an ML model of the study of adsorption in HSE06+D4 (starting from r²SCAN's structures) gives the (010) As1 Ga1 S1 Zn1 surface in Pca2_1 an adsorption energy ΔE_S calculated with HSE06+D4 of 0.62 eV.
ML-r2SCAN meta-GGA gives the (100) Ni1 Pb1 S4 Tl2 surface in C2/c a γ_surf of 0.18 J m⁻².
ML-r2SCAN meta-GGA gives Cu5BiS6 in P-42m an unscreened plasma frequency of 2.74 eV.
ML-r²SCAN+rVV10 gives amorphous Al55Na18P16Bi11 oxide (remark: a learned potential made the glass) a Young modulus of 78 GPa.
ML-HSE06 hybrid DFT predicts that C13H17ClN4O in P-1 has a predicted electronic band gap of 3.93 eV.
ML-r2SCAN meta-GGA gives a neutral Ge vacancy in Ac1 Ge2 Ni2 in I-42d (Ge-rich conditions) a defect formation energy of 2.20 eV.
ML-r²SCAN+rVV10 predicts that CuAu(101) on Sc2Si2O7(110) (thortveitite structure) (remark: this method failed a lab check) has a W_sep of 0.67 J m⁻².
ML-r²SCAN+rVV10 predicts that the (10-10) surface of AlAs in P63mc has an E_vac − E_VBM of 5.61 eV.
ML-r2SCAN meta-GGA gives the (11-20) Pb1 Sc2 Se1 Te3 surface in R3m a γ_surf of 0.49 J m⁻².
ML-r²SCAN+rVV10 gives the (0001) As2 Se5 Si2 surface in P-3m1 a γ_surf of 0.16 J m⁻².
ML-r²SCAN+rVV10 gives Cs1 F6 K5 in C2/m a predicted electronic band gap of 6.73 eV.
ML-r²SCAN, quasi-harmonic to first order predicts that Ti2HgN in Cmcm has a r2SCAN-calculated average linear thermal expansivity at T = 300 K of 9.6 ppm/°C.
ML-r2SCAN meta-GGA predicts that amorphous SiO2/HfO2 with a mixed-oxide dipole layer (50% Ce, 50% La) (remark: a learned potential made the glass; this method failed a lab check; the HfO2 is largely crystalline) has a gate threshold voltage shift of -0.541 V.
ML-r²SCAN with HSE06 band edges predicts that the Ag/α-Ga2O3 (0001) interface (remark: this method failed a lab check) has a Schottky barrier height for electrons of 1.93 eV.
ML-r²SCAN+rVV10 with HSE06 band edges gives LiF (100) grown on AlTaO4 (010) a valence-band edge of LiF above that of AlTaO4 of -3.12 eV.
ML-HSE06 hybrid DFT predicts that F7 Na3 V1 in Cm has a predicted electronic band gap of 3.36 eV.
ML-DD-RSH-CAM predicts that N on the Ge site in ordered Ge0.3125Si0.6875 in Cm (remark: further charges may be stable) has a (0/-) charge transition level above the VBM of 0.69 eV.
ML-r²SCAN+rVV10 predicts that W (110)/B-terminated VB2 (0001) (aluminium diboride structure) (remark: this method failed a lab check) has a W_sep of 5.74 J m⁻².
ML-r²SCAN+rVV10 with HSE06 band edges predicts that RbLuSe2 (10-11) grown on HfSe2 (0001) has a valence-band edge of RbLuSe2 above that of HfSe2 of 0.44 eV.
ML-r2SCAN meta-GGA gives As8 Mo1 Pd8 Ti1 in Cmmm a resistivity ρ at 300 K of 54 μΩ cm.
ML-r²SCAN on a learned potential's paths predicts that vanadium diffusion via vacancies in Co1 V3 in Pm-3n (path: the easiest) has a migration barrier of 0.53 eV.
ML-HSE06 with spin–orbit coupling gives the junction between Ga0.6875Al0.3125Sb and AlSb0.9375As0.0625 on a (110) Al0.3125Ga0.6875Sb substrate (remark: this method failed a lab check) a conduction-band edge of AlAs0.0625Sb0.9375 above that of Al0.3125Ga0.6875Sb of 0.22 eV.
ML-r²SCAN+rVV10 gives Ir (001)/B-terminated TiB2 (0001) (aluminium diboride structure) (remark: this method failed a lab check) a W_sep of 5.64 J m⁻².
ML-DD-RSH-CAM predicts that Al on the Zn site in In2 O4 Zn1 in Fd-3m (remark: further charges may be stable) has a (+/0) charge transition level above the VBM of 4.10 eV.